1. amorphous Al0.75Mg0.16La0.09O1.42: ML-HSE06 hybrid DFT (remark: a learned potential made the glass) estimated electronic gap counting tail states 5.2 eV
2. amorphous Al0.43Si0.41Y0.16O1.71: ML-r2SCAN meta-GGA (remark: a learned potential made the glass) estimated electronic gap counting tail states 4.5 eV
3. amorphous As0.46Te0.39S0.15: ML-r²SCAN+D3 (remark: a learned potential made the glass) estimated bandgap energy with band tails omitted 1.1 eV
4. amorphous Si62La23Al15 oxide: ML-HSE06 hybrid DFT (remark: a learned potential made the glass) estimated electronic gap counting tail states 5.7 eV
5. amorphous silicon aluminum oxynitride (Al/(Si+Al) = 0.1, N/(N+O) = 0.3): ML-HSE06 hybrid DFT (remark: a learned potential made the glass) estimated electronic gap counting tail states 4.9 eV
6. amorphous silicon scandium oxynitride (Sc/(Si+Sc) = 0.23, N/(N+O) = 0.07): ML-HSE06 hybrid DFT (remark: a learned potential made the glass) estimated electronic gap counting tail states 5.0 eV
7. amorphous Si0.23Te0.4Se0.12S0.25: ML-r²SCAN+D3 (remark: a learned potential made the glass) estimated bandgap energy with band tails omitted 1.5 eV
8. amorphous Ge0.42Ti0.29Ta0.29O2.15: ML-HSE06 hybrid DFT (remark: a learned potential made the glass) estimated electronic gap counting tail states 4.5 eV
9. amorphous As22Si14S38Te26: ML-HSE06 hybrid DFT (remark: a learned potential made the glass) estimated bandgap energy with band tails omitted 2.1 eV
10. amorphous Ga0.7La0.2Ti0.1O1.55: ML-HSE06 hybrid DFT (remark: a learned potential made the glass) estimated electronic gap counting tail states 4.6 eV
11. amorphous Si56Al44 oxide: ML-HSE06 hybrid DFT (remark: a learned potential made the glass) estimated electronic gap counting tail states 5.8 eV
12. amorphous Ga0.1Sb0.1Se0.55S0.25: ML-r²SCAN+D3 (remark: a learned potential made the glass) estimated bandgap energy with band tails omitted 1.2 eV